Estimates, from a fitted model

Columns: ML-estimated static dielectric constant; ML-estimated highest phonon frequency [cm^-1]
Sr5Ta1.88Nb2.12O15: 35.6 898
AgBiMoO8Te: 25.6 899
NaO4SrV: 10.0 880
PbTi0.57Hf0.43O3 (P4mm, No. 99): 366 755
Se3Tb2: 19.8 212
BaCo3F20Pd3: 6.3 594
Ge0.0299Sn0.9671Se: 37.0 176
DyLiO4Ru: 14.8 724